According to ML-DFT (r2SCAN), SnGaY<sub>2</sub> (No. 55) has a shear modulus of 44.5 GPa.